Estimates, from a fitted model

Columns: ML-estimated high-frequency dielectric constant; ML-estimated Debye θ [K]; ML-estimated Young's modulus [GPa]; ML-estimated coefficient of thermal conductivity [W/(cm K)]; ML-estimated band-gap energy [eV]
Pb0.68Sn0.32S, 17.0 205 65 0.0070 0.75
Pb3BaTa2O9, 5.7 290 130 0.014 3.34
Na6CrF12, 1.97 350 42 0.020 3.79
PrAl3Cl2O5, 2.98 434 110 0.025 6.34
Fe1.7Ga1.3O4, 4.61 517 180 0.08 1.67
K3RbP3F19, 1.78 224 19 0.011 9.97
Ca9Co6I2O25, 4.82 471 150 0.025 1.54
LiNbSnO5, 4.23 480 160 0.033 3.85
GaPO2.4S1.6, 3.35 321 46 0.030 5.08
CsFeHI5, 4.16 105 15 0.0064 2.23
Pd0.15Al0.85F3, 1.95 527 110 0.055 4.27
BiN, 15.2 239 120 0.09 0.41
TcPd2Br5, 6.4 137 25 0.014 1.16
Al2FeS4 (Fd-3m), 6.2 413 100 0.025 1.96
TlLaS2, 6.5 195 55 0.012 2.46
Ge2Sb2Te4S, 32.2 189 49 0.0050 0.65
GeC, 7.3 741 370 5.4 2.58
Mg0.9Zn0.1SnSb2 (I-42d), 12.6 220 46 0.027 0.63
Ba2TbCu2.25Co0.75O6.92, 5.7 372 150 0.025 1.19
LaF2.5Cl0.5 (P-3c1), 2.77 338 90 0.028 7.87
RbMn(MoO4)2 (P-3m1), 3.42 250 38 0.020 2.44
Te3N2, 14.9 172 39 0.025 1.15
SeF6, 1.92 152 11 0.015 6.77
SrNiOS, 5.7 294 80 0.031 1.03